Surrogate-model predictions

Calculations on Cu6Sn5 (001) (C2/c) on a ZrSi2 (021) (Cmcm) substrate with surrogate r2SCAN+rVV10 yield a work of separation of 1.91 J/m^2.

With surrogate r2SCAN+rVV10, we obtain for Co2MnSi (111) (Fm-3m) on a Nb3Se4 (11-20) (P6_3/m) substrate a work of separation of 2.01 J/m^2.

With surrogate r2SCAN+rVV10, we obtain for C2/m BaBiO3(10-1) on Pnnm RuP2(010) a work of separation of 1.97 J/m^2.

With surrogate r2SCAN+rVV10, we obtain for HfB2 (11-20) (P6/mmm) on a La (0001) (P6_3/mmc) substrate a work of separation of 3.41 J/m^2.

Calculations on Ta4N5 (001) (I4/m) on a ZrC (100) (Fm-3m) substrate with surrogate r2SCAN+rVV10 yield a work of separation of 2.71 J/m^2.

With surrogate r2SCAN+rVV10, we obtain for P-6m2 MoP(10-11) on P63/mmc Hf(0001) a work of separation of 4.69 J/m^2.

With surrogate r2SCAN+rVV10, we obtain for ThIr5 (10-10) (P6/mmm) on a Pd3Te2 (110) (Cmcm) substrate a work of separation of 2.89 J/m^2.

With surrogate r2SCAN+rVV10, we obtain for Zr (0001) (P6_3/mmc) on a LaGaO3 (110) (Pnma) substrate (remark: this method failed a lab check: work of separation) a work of separation of 2.77 J/m^2.